{"compound": "Bi2Sr3", "space_group": "I-42d, tetragonal", "system": "temperature: 300", "method": "ML-r2SCAN meta-GGA", "directionally averaged lattice thermal conductivity κl at 300 K for a monoisotopic composition (Peierls–Boltzmann equation, r2SCAN) [W/m-K]": 0.82}
{"compound": "Ba2CaAl2As4", "space_group": "C2/m", "system": "at 300 K", "method": "ML-r2SCAN+rVV10", "lattice contribution to thermal conductivity in the isotopically pure limit [W/m-K]": 2.98}
{"compound": "Na4Li2Pt9O21", "space_group": "R3m", "system": "temperature: 300", "method": "ML-r2SCAN meta-GGA", "directionally averaged lattice thermal conductivity κl at 300 K for a monoisotopic composition (Peierls–Boltzmann equation, r2SCAN) [W/m-K]": 10.7}
{"compound": "W2TaAlO8", "space_group": "P2/c, monoclinic", "system": "evaluated at temperature T = 300 K", "method": "ML-r2SCAN+U", "lattice contribution to thermal conductivity in the isotopically pure limit [W/m-K]": 10.8}
{"compound": "Sn2Al16Be2Sb5P15", "space_group": "C2, monoclinic", "system": "evaluated at temperature T = 300 K", "method": "ML-r2SCAN meta-GGA", "lattice contribution to thermal conductivity in the isotopically pure limit [W/m-K]": 22.9}
{"compound": "VLi3N3", "space_group": "Cmcm, orthorhombic", "system": "evaluated at temperature T = 300 K", "method": "ML-r2SCAN meta-GGA", "lattice contribution to thermal conductivity in the isotopically pure limit [W/m-K]": 10.6}
{"compound": "Pb2In5LiS10", "space_group": "Fddd, orthorhombic", "system": "evaluated at temperature T = 300 K", "method": "ML-r2SCAN meta-GGA", "lattice contribution to thermal conductivity in the isotopically pure limit [W/m-K]": 0.77}
{"compound": "Zn2SrSi2O7", "space_group": "Cmcm, orthorhombic", "system": "evaluated at temperature T = 300 K", "method": "ML-r2SCAN meta-GGA", "lattice contribution to thermal conductivity in the isotopically pure limit [W/m-K]": 2.56}